Estimated by a model fitted to DFT

{"compound": "zinc-blende GaAs", "space_group": "F-43m", "system": "extra, interstitial Ni atom beside S in place of one As atom", "method": "surrogate HSE06", "pair binding energy for a Fermi level at the conduction band's bottom [eV]": 0.09}
{"compound": "rutile SnO2", "system": "substitutional magnesium on the tin sublattice beside an As_Sn substitution", "method": "estimated HSE06", "charge-neutral pair binding energy [eV]": 2.83}
{"compound": "zinc-blende InP", "space_group": "F-43m", "system": "Ga on P's site next to interstitial vanadium (V, which isn't a vacancy)", "method": "ML-hybrid DFT (HSE06)", "association energy (positive means attraction) for (Ga_P-vanadium_i)^{+3} from Ga_P^{+1} + vanadium_i^{+2} [eV]": 0.82}
{"compound": "fluorite CeO2", "system": "Re_Ce substitution next to silicon at a cerium site", "method": "ML-HSE06", "pair binding energy at total charge +3 [eV]": 0.66}
{"compound": "zinc-blende GaP", "system": "As on P's site next to interstitial F", "method": "estimated HSE06", "binding energy (positive if they attract) (As_P(0) + F_i(+1) → As_P–F_i(+1)) [eV]": 0.13}
{"compound": "wurtzite BeO", "system": "phosphorus at an oxygen site beside a Cl_O substitution", "method": "ML-predicted HSE06", "pair binding energy (Cl_O(+1) + P_O(0) → Cl_O–P_O(+1)) [eV]": 0.4}
{"compound": "wurtzite AlN", "system": "complex of the Al vacancy and the Al monovacancy at nearest-neighbour separation", "method": "surrogate HSE06", "binding energy (positive if they attract) (v_Al(0) + v_Al(0) → v_Al–v_Al(0)) [eV]": 0.84}
{"compound": "SiGe, ordered as zinc blende (the real alloy is random)", "system": "substitutional In on the Si site and one Sb atom in place of a host Si atom side by side", "method": "ML-predicted HSE06", "fixed-charge binding energy (q = 0) [eV]": 0.2}
{"compound": "polar orthorhombic HfO2", "system": "single Hf vacancy with a vacancy left by a missing Hf atom as its nearest neighbour", "method": "ML-predicted HSE06", "binding energy for v_Hf(-1) + v_Hf(0) → v_Hf–v_Hf(-1) [eV]": 1.49}
{"compound": "bulk 2H-MoS2", "system": "H_i defect next to Mn occupying one Mo site", "method": "surrogate HSE06", "binding energy for Mn_Mo(-1) + H_i(+1) → Mn_Mo–H_i(0) [eV]": 0.88}
{"compound": "rutile (TiO2)", "system": "Nb_Ti-Se_O complex", "method": "ML-estimated HSE06", "binding energy of the complex formed via Nb_Ti(+1) + Se_O(0) → Nb_Ti–Se_O(+1) [eV]": -0.07}
{"compound": "α-Al2O3", "space_group": "R-3c", "system": "nearest-neighbour configuration of the F-on-O substitution and the Li_Al substitutional defect", "method": "ML-estimated HSE06", "charge-neutral pair binding energy [eV]": 8.03}
{"compound": "rhombohedral LaAlO3", "system": "nearest-neighbor pair of zinc substituting for lanthanum and phosphorus replacing a lanthanum atom", "method": "estimated HSE06", "binding energy of the complex formed via P_La(-2) + Zn_La(-1) → P_La–Zn_La(-3) [eV]": 0.42}
{"compound": "diamond", "system": "nearest-neighbour pair of an interstitial K atom and the P-on-C substitution", "method": "estimated HSE06", "E_B (neutral) [eV]": 1.08}
{"compound": "HfZrO4", "space_group": "Pc", "system": "one Mn atom in place of a host Zr atom and La substituting for Hf on neighbouring sites, an ordered alloy", "method": "ML-estimated HSE06", "binding energy (positive if they attract) (between neutral defects) [eV]": 0.79}
{"compound": "HfSiO4", "space_group": "I41/amd", "system": "one Si atom in place of a host Hf atom and the Mg-on-Hf substitution on neighbouring sites", "method": "surrogate HSE06", "defect-pair binding energy for Mg_Hf(-2) + Si_Hf(0) → Mg_Hf–Si_Hf(-2) [eV]": 0.35}